Estimates for ideal, clean interfaces

## P-3m1 SrMg2Sb2(0001) on R-3m RbSmO2(0001)
ML-estimated r2SCAN+rVV10 results
work of separation: 0.22 J/m²

## I4/mmm Gd₂BiO₂ (001) on an I4/m Zr₅Te₄ (110) substrate
ML-estimated r2SCAN+rVV10 results
work of separation: 1.64 J/m²

## Fm-3m TaN(100) on I4/mmm Gd2BiO2(101)
ML-estimated r2SCAN+rVV10 results
work of separation: 1.52 J/m²

## Im-3m Fe (100) on an I4/mcm SrS₂ (112) substrate
ML-estimated r2SCAN+rVV10 results
remark: this method failed a lab check: work of separation
work of separation: 2.22 J/m²

## Pa-3 PdSb₂ (100) on a Fm-3m BaS (100) substrate
ML-estimated r2SCAN+rVV10 results
remark: this method failed a lab check: work of separation
work of separation: 0.51 J/m²

## R-3m B₁₃C₂ (0001) on a Pm-3m PrHg (111) substrate
ML-estimated r2SCAN+rVV10 results
work of separation: 3.84 J/m²

## Pm-3m NbRh₃ (110) on a Pm-3m HfRu (110) substrate
ML-estimated r2SCAN+rVV10 results
work of separation: 4.7 J/m²

## Cu3Au(111) on Y2Si2O7(111) (thortveitite structure)
ML-estimated r2SCAN+rVV10 results
remark: this method failed a lab check: a work of adhesion's change between two substrates
work of separation: 0.81 J/m²

## P21/m HfTe3(001) on P-62m Pd2Ge(10-10)
ML-estimated r2SCAN+rVV10 results
work of separation: 1.09 J/m²

## Pnma Ru₂Si (100) on a P6₃/mmc CrSb (10-10) substrate
ML-estimated r2SCAN+rVV10 results
work of separation: 3.43 J/m²

## R-3c Ti₂O₃ (0001) on a Fd-3m NdMg₂ (111) substrate
ML-estimated r2SCAN+rVV10 results
work of separation: 2.17 J/m²

## P6₃mc AlN (10-10) on an I-42m Ag₂BaGeS₄ (001) substrate
ML-estimated r2SCAN+rVV10 results
work of separation: 1.02 J/m²

## P6/mmm LaGa2(0001) on P-3m1 MgI2(0001)
ML-estimated r2SCAN+rVV10 results
remark: this method failed a lab check: work of separation
work of separation: 0.72 J/m²

## P6₃/mmc Sm (0001) on a P6₃mc ZnS (10-10) [4H polytype] substrate
ML-estimated r2SCAN+rVV10 results
remark: this method failed a lab check: work of separation
work of separation: 1.97 J/m²

## R-3m Ti₈C₅ (01-12) on a Fd-3m LiGa (110) substrate
ML-estimated r2SCAN+rVV10 results
work of separation: 1.77 J/m²

## Sn (100)–diamond-type C (001) interface
ML-estimated r2SCAN+rVV10 results
remark: this method failed its lab check
work of separation: 1.9 J/m²

## Cmcm HfSi2(010) on Cmmm Nb5B6(010)
ML-estimated r2SCAN+rVV10 results
work of separation: 4.45 J/m²

## P4/mmm SrNb4O6(001) on Fd-3m CoAl2O4(100)
ML-estimated r2SCAN+rVV10 results
remark: this method failed a lab check: work of separation
work of separation: 2.48 J/m²

## Fm-3m SrS (100) on a Fm-3m K₂SnCl₆ (100) substrate
ML-estimated r2SCAN+rVV10 results
work of separation: 0.19 J/m²

## Fdd2 Ba₃P₄ (010) on a R-3m LaCuO₂ (01-12) substrate
ML-estimated r2SCAN+rVV10 results
work of separation: 0.74 J/m²

## Cmcm AgCuS (110) on a Fm-3m BaO (100) substrate
ML-estimated r2SCAN+rVV10 results
work of separation: 1.09 J/m²

## P4₂/mnm TaO₂ (110) on an I4₁/a ZrGeO₄ (001) substrate
ML-estimated r2SCAN+rVV10 results
remark: this method failed a lab check: work of separation
work of separation: 1.23 J/m²

## Fd-3m LaRh2(111) on I4/mmm Sr2ZnN2(001)
ML-estimated r2SCAN+rVV10 results
remark: this method failed a lab check: work of separation
work of separation: 1.49 J/m²

## Pnma MgB₄ (100) on a P-3m1 CaI₂ (0001) substrate
ML-estimated r2SCAN+rVV10 results
work of separation: 0.31 J/m²

## P6₃/mmc Hf (0001) on a Pm-3m LuMg (100) substrate
ML-estimated r2SCAN+rVV10 results
work of separation: 2.91 J/m²

## P6₃/mmc LiO (11-20) on a Fddd Sc₂S₃ (001) substrate
ML-estimated r2SCAN+rVV10 results
work of separation: 1.31 J/m²

## Pbcn Mo₂C (101) on a R-3m Ge₄As₂Te₇ (0001) substrate
ML-estimated r2SCAN+rVV10 results
remark: this method failed a lab check: work of separation
work of separation: 1.84 J/m²

## Fm-3m RbBr (110) on a R-3 ZnSnF₆ (01-12) substrate
ML-estimated r2SCAN+rVV10 results
work of separation: 0.33 J/m²

## Fm-3m TiN(100) on I41/amd LuPO4(110)
ML-estimated r2SCAN+rVV10 results
remark: this method failed a lab check: work of separation
work of separation: 0.82 J/m²

## Fm-3m Pt (111) on a P4/mmm NbIr (100) substrate
ML-estimated r2SCAN+rVV10 results
work of separation: 5.3 J/m²

## P42/mnm TaO2(101) on Immm Nb3B4(001)
ML-estimated r2SCAN+rVV10 results
work of separation: 3.02 J/m²

## P-42₁m BaSe₃ (100) on a P-3m1 Li₂CeP₂ (10-11) substrate
ML-estimated r2SCAN+rVV10 results
work of separation: 0.8 J/m²